Surrogate-model predictions

P4/mmm MnPd(001)/Pm3̄m SrMg(110) was studied in ML-r2SCAN+rVV10, where its W_sep equals 2.32 J m⁻².
R-3 Y6WO12(11-20) on Fm-3m CrN(100) was studied in ML-r2SCAN+rVV10, where its W_sep equals 1.24 J m⁻².
P4/mmm TaRu(101)/P6/mmm TaB₂(101̄1) was studied in ML-r2SCAN+rVV10, where its W_sep equals 3.88 J m⁻².
Within ML-r2SCAN+rVV10, P6̄2m TaN(101̄1)/P2₁/c TaON(100) (remark: this method failed a lab check: work of separation) is found to have a W_sep of 2.58 J m⁻².
Fddd TiGe₂(111)/Pnma Ru₂Si(001) was studied in ML-r2SCAN+rVV10, where its W_sep equals 3.66 J m⁻².
Within ML-r2SCAN+rVV10, Pnma SrRuO₃(010)/P4/nmm Ba₂OTe(001) (remark: this method failed a lab check: work of separation) is found to have a W_sep of 0.88 J m⁻².
P4/mmm TiAl(110) on P4/nmm NdSF(001) was studied in ML-r2SCAN+rVV10 (remark: this method failed a lab check: work of separation), where its W_sep equals 1.87 J m⁻².
P21/m TaS3(10-2) on I4/mmm Ba2HfS4(001) was studied in ML-r2SCAN+rVV10 (remark: this method failed a lab check: work of separation), where its W_sep equals 0.3 J m⁻².